TaTiF4 (P-3) by ML-r2SCAN+D4 → G-modulus 20.0 GPa